Machine-learning estimates, not calculations

{"compound": "monoclinic HfO2", "system": "Cd_Hf-N_i complex", "method": "estimated HSE06", "binding energy Eb (> 0 is attractive) for (Cd_Hf–N_i) (q = +1) from Cd_Hf (q = -1) + N_i (q = +2) [eV]": 2.24}
{"compound": "bixbyite In2O3", "system": "F_O-O_i complex", "method": "ML-predicted HSE06", "binding energy Eb (> 0 is attractive) for Fermi level at the conduction band minimum [eV]": 1.88}
{"compound": "α-Al2O3", "space_group": "R-3c", "system": "S_O-S_O complex", "method": "ML-predicted HSE06", "binding energy Eb (> 0 is attractive) for (S_O–S_O) (q = +4) from S_O (q = +2) + S_O (q = +2) [eV]": 0.47}
{"compound": "diamond cubic Si", "space_group": "Fd-3m", "system": "interstitial H next to interstitial vanadium (V, which isn't a vacancy)", "method": "ML-HSE06", "binding energy Eb (> 0 is attractive) for (H_i–vanadium_i) (q = 0) from H_i (q = -1) + vanadium_i (q = +1) [eV]": 1.86}
{"compound": "AlN", "system": "Na_Al-V_Al complex", "method": "ML-predicted HSE06", "binding energy Eb (> 0 is attractive) for (Na_Al–V_Al) (q = -1) from Na_Al (q = -1) + V_Al (q = 0) [eV]": 1.26}
{"compound": "monoclinic ZrO2", "system": "C_i-Na_i complex", "method": "ML-predicted HSE06", "binding energy Eb (> 0 is attractive) for (C_i–Na_i) (q = +2) from C_i (q = +1) + Na_i (q = +1) [eV]": 0.02}
{"compound": "wurtzite GaN", "space_group": "P63mc", "system": "Ba on Ga's site next to interstitial Cu", "method": "ML-predicted HSE06", "binding energy Eb (> 0 is attractive) for neutral defects [eV]": 3.1}
{"compound": "beta-Ga2O3", "system": "V_O-Li_i complex", "method": "ML-predicted HSE06", "binding energy Eb (> 0 is attractive) for neutral defects [eV]": 0.17}